Estimates from a network trained on simulations for known or invented materials.

[ML-r²SCAN] hexagonal Zr3AgNi2Ga3 (P-62m): highest plasma frequency = 4.01 eV